cubic GaN2 (Pa-3, No. 205) by ML-r2SCAN → centre of the most intense infrared absorption band 492 cm-1
triclinic CaBi6O4(PO4)4 (P-1, No. 2) by ML-r2SCAN → centre of the most intense infrared absorption band 1024 cm-1
cubic Li3TaTe4 (P-43m, No. 215) by ML-r2SCAN+rVV10 and r2SCAN → centre of the most intense infrared absorption band 294 cm-1
triclinic Ba6MgHg2As4P2 (P-1, No. 2) by ML-r2SCAN+rVV10 and r2SCAN → centre of the most intense infrared absorption band 207 cm-1
orthorhombic CsErCdSe3 (Cmcm, No. 63) by ML-r2SCAN+rVV10 and r2SCAN → centre of the most intense infrared absorption band 117 cm-1
orthorhombic ScPS3 (Pnma, No. 62) by ML-r2SCAN+rVV10 and r2SCAN → centre of the most intense infrared absorption band 326 cm-1
CrB12C2 (Imma) by ML-r2SCAN → centre of the most intense infrared absorption band 1124 cm-1
orthorhombic Cu2TiO3 (Pmmn, No. 59) by ML-r2SCAN+U and HSE06 → centre of the most intense infrared absorption band 481 cm-1
monoclinic NdTaO4 (C2/c, No. 15) by ML-r2SCAN → centre of the most intense infrared absorption band 550 cm-1
monoclinic BaVO(AsO4) (P2_1/c, No. 14) by ML-r2SCAN+U and HSE06 → centre of the most intense infrared absorption band 684 cm-1
orthorhombic Cu2Ge2TeS3 (Cmcm, No. 63) by ML-r2SCAN → centre of the most intense infrared absorption band 278 cm-1
monoclinic Rb6Sr4BeS8 (C2/c, No. 15) by ML-r2SCAN+rVV10 and r2SCAN → centre of the most intense infrared absorption band 360 cm-1
cubic Al2FeTe2S2 (I-43m, No. 217) by ML-r2SCAN+rVV10 and PBEsol+U → centre of the most intense infrared absorption band 399 cm-1
monoclinic Ca9FeO10 (C2/m, No. 12) by ML-r2SCAN+U and HSE06 → centre of the most intense infrared absorption band 274 cm-1
cubic K8Rb4Pb3O12 (Pm-3n, No. 223) by ML-r2SCAN → centre of the most intense infrared absorption band 443 cm-1
rhombohedral ZnMo3O7 (R3, No. 146) by ML-r2SCAN → centre of the most intense infrared absorption band 528 cm-1